Ba6HfScGeO7 (space group P21/c)
functional: ML-r²SCAN
states at Fermi level with spin-orbit coupling: 0.141 per eV per atom

Pt<sub>12</sub>Sn<sub>3</sub>Ta (space group P4/mmm, No. 123)
functional: ML-r²SCAN
lowest plasma frequency: 1.51 eV

Fe<sub>4</sub>Hf<sub>3</sub>Pt (space group P4/mmm, No. 123)
functional: ML-r²SCAN
log moment slope with log volume: 2.03

Ni<sub>3</sub>RhSb<sub>4</sub> (space group P2/m, No. 10)
functional: ML-r²SCAN
permittivity at 633 nm (ε1): -8.1